Machine-learning estimates, not calculations

## hexagonal La2O3, carbon atom occupying an oxygen site next to calcium at a lanthanum site
ML-predicted HSE06 results
remark: shallow levels aren't counted
energy of the -1/-2 transition above the valence band top: 3.4 eV

## Hf0.5Zr0.5O2 in hafnia's polar orthorhombic form, with Hf and Zr in alternate (001) planes, nearest-neighbor pair of substitutional Mg on the Hf sublattice and K replacing a Hf atom
ML-predicted HSE06 results
remark: shallow levels aren't counted
-1/-2 ionization level above the VBM: 1.5 eV

## monoclinic Ga2O3, Se at a site normally held by O immediately neighbouring the Cl_i defect
ML-estimated HSE06 results
remark: shallow levels aren't counted
transition level above valence band (0/-1): 3.58 eV

## monoclinic HfO2 in P21/c, fluorine at an oxygen site paired with a sodium interstitial
estimated HSE06 results
remark: shallow levels aren't counted
transition level above valence band (-1/-2): 5.63 eV

## α-Al2O3, C on O's site next to interstitial Na
estimated HSE06 results
remark: shallow levels aren't counted
ε(+5/+4) − E_V: 1.23 eV

## 4H-SiC in P63mc, complex of a P_Si substitution and a Cu atom at an interstitial site
ML-predicted HSE06 results
remark: shallow levels aren't counted
+2/+1 charge-state transition energy above the VBM: 2.02 eV

## monoclinic ZrO2, F_O-S_O complex
surrogate HSE06 results
remark: shallow levels aren't counted
E(0/-1) − E_VBM: 5.12 eV

## β-Si3N4, extra, interstitial Cr atom paired with an extra, interstitial Na atom
estimated HSE06 results
remark: shallow levels aren't counted
thermodynamic +2/+1 level above the valence band: 2.62 eV

## B4 ZnO, aluminum atom occupying a zinc site next to a copper atom at an interstitial site
ML-estimated HSE06 results
remark: shallow levels aren't counted
ε(+3/+2) referenced to the valence band edge: 0.34 eV